Estimated by a model fitted to DFT

Within estimated r2SCAN+rVV10, F-43m BeSe(111)A grown on P6_3mc InN(0001)B is found to have a work of separation of 3.7 J/m².

P6_3/mmc Tl(10-11) grown on Fm-3m Rh2P(111) was studied in estimated r2SCAN+rVV10, where its work of separation equals 1.79 J/m².

Within estimated r2SCAN+rVV10, P6/mmm TaB2(10-12) grown on C2/m NbAs2(20-1) is found to have a work of separation of 2.94 J/m².

P63/mmc Hf2S(0001) on P4/nmm InBi(001) was studied in estimated r2SCAN+rVV10, where its work of separation equals 2.25 J/m².

the MoB2(10−14)–Cu(001) interface was studied in estimated r2SCAN+rVV10 (remark: this method has passed no lab check, and failed one on pairs that react), where its work of separation equals 3.19 J/m².

Within estimated r2SCAN+rVV10, Pm-3m PdCu3(100) grown on R-3m CdCN2(01-12) (remark: this method failed a lab check: work of separation) is found to have a work of separation of 1.27 J/m².

I4/mmm In(001) grown on Fm-3m TaC(100) was studied in estimated r2SCAN+rVV10, where its work of separation equals 1.13 J/m².

P63/mmc Tl(10-10) on Fm-3m CaF2(111) was studied in estimated r2SCAN+rVV10 (remark: this method failed a lab check: work of separation), where its work of separation equals 0.29 J/m².

Pm-3m YMg(110) grown on I-42d CuGaTe2(110) was studied in estimated r2SCAN+rVV10 (remark: this method failed a lab check: work of separation), where its work of separation equals 1.75 J/m².

Within estimated r2SCAN+rVV10, I4/mmm TiAl3(001) grown on Pca2_1 ZrO2(100) (remark: this method failed a lab check: work of separation) is found to have a work of separation of 1.75 J/m².

Within estimated r2SCAN+rVV10, R-3c GaF3(0001) grown on P2_12_12_1 ZnO2H2(010) is found to have a work of separation of 1.82 J/m².

Within estimated r2SCAN+rVV10, Fm-3m Au(111) grown on P6_3/mmc NiSb(10-10) is found to have a work of separation of 1.58 J/m².

Within estimated r2SCAN+rVV10, P6_3/mmc Co(0001) grown on Pm-3m Ni3Si(111) is found to have a work of separation of 4.82 J/m².

Within estimated r2SCAN+rVV10, R-3m Bi(01-12) grown on Pnma NiGe(001) is found to have a work of separation of 1.25 J/m².

the CaMoO4(112)–Nb(110) interface was studied in estimated r2SCAN+rVV10 (remark: this method failed a lab check: a work of adhesion's change between two substrates), where its work of separation equals 2.02 J/m².

Pm-3m ZrIr3(111) grown on P6_3/mmc Zr(0001) was studied in estimated r2SCAN+rVV10, where its work of separation equals 5.16 J/m².

the TiC(001)–Sc(0001) interface was studied in estimated r2SCAN+rVV10 (remark: this method has passed no lab check, and failed one on pairs that react), where its work of separation equals 3.16 J/m².

P6/mmm ThIr5(0001) on P63/mmc MoTe2(0001) was studied in estimated r2SCAN+rVV10 (remark: this method failed a lab check: work of separation), where its work of separation equals 1.86 J/m².

Within estimated r2SCAN+rVV10, Pm-3n Mo3Si(100) grown on Im-3m V(100) is found to have a work of separation of 5.09 J/m².

Fm-3m TiC(100) grown on Pn-3m Cu2O(110) was studied in estimated r2SCAN+rVV10 (remark: this method failed a lab check: work of separation), where its work of separation equals 1.83 J/m².

Pnma SrRuO3(010) grown on P6_3/mmc PtSn(10-10) was studied in estimated r2SCAN+rVV10, where its work of separation equals 1.46 J/m².

Within estimated r2SCAN+rVV10, I-42m Zr3GeO8(001) on I-42d SiO2(110) is found to have a work of separation of 2.8 J/m².

Within estimated r2SCAN+rVV10, P6_3/mcm Nb5N6(0001) grown on P-6m2 InSe(0001) (remark: this method failed a lab check: work of separation) is found to have a work of separation of 1.26 J/m².

Pnma TiSi(110) grown on Fm-3m SrF2(110) was studied in estimated r2SCAN+rVV10 (remark: this method failed a lab check: work of separation), where its work of separation equals 0.87 J/m².

P6_3/mmc Ti3AlC2(0001) grown on I4/mmm TiAl3(001) was studied in estimated r2SCAN+rVV10, where its work of separation equals 4.45 J/m².

Within estimated r2SCAN+rVV10, P4_2/nmc HfO2(101) grown on R-3m RbLaO2(0001) is found to have a work of separation of 0.32 J/m².

Within estimated r2SCAN+rVV10, I-43d Sc4C3(110) on Pm-3m BaZrO3(110) is found to have a work of separation of 1.91 J/m².

P6/mmm LaGa2(0001) on Fm-3m Rb2TeCl6(111) was studied in estimated r2SCAN+rVV10 (remark: this method failed a lab check: work of separation), where its work of separation equals 2.85 J/m².

Within estimated r2SCAN+rVV10, P6/mmm YSi2(10-11) grown on Pm-3m LuMg(100) is found to have a work of separation of 2.55 J/m².

Within estimated r2SCAN+rVV10, P6_3/mmc NiSb(10-10) grown on Fd-3m MgCu2(100) is found to have a work of separation of 2.13 J/m².

P6/mmm HfB2(10-11) on P63/mmc Ti3Al(10-10) was studied in estimated r2SCAN+rVV10, where its work of separation equals 4.18 J/m².

P2_1/m ZrSe3(001) grown on P2_1/m PbTi3O7(100) was studied in estimated r2SCAN+rVV10, where its work of separation equals 0.29 J/m².